K5Ce5I2Cl3F20 (P21)
functional: ML-DFT-r2SCAN
hole mass: 8 m_e